Calculated results with some random noise added

4H-SiC (P63mc), C on Si's site next to C on Si's site by approximate HSE06 → binding energy (positive if they attract) (C_Si(0) + C_Si(0) + h⁺ → C_Si–C_Si(+1)) -0.2 eV
monoclinic hafnia (#14), Mg–Ta complex (Mg_Hf–Ta_Hf) by approximate HSE06 → binding energy (positive if they attract) (Mg_Hf(-2) + Ta_Hf(0) → Mg_Hf–Ta_Hf(-2)) 0.73 eV
monoclinic zirconium dioxide (#14), Ga–Nb complex (Ga_Zr–Nb_Zr) by approximate HSE06 → binding energy (positive if they attract) (Ga_Zr(0) + Nb_Zr(+1) → Ga_Zr–Nb_Zr(+1)) 0.2 eV
diamond cubic silicon, Te–Cl complex (Te_Si–Clᵢ) by approximate HSE06 (remark: Te_Si–Cl_i(+3) is lower with its parts further apart; at or just beyond a band edge in HSE06) → transition level above valence band (+3/+1) -0.2 eV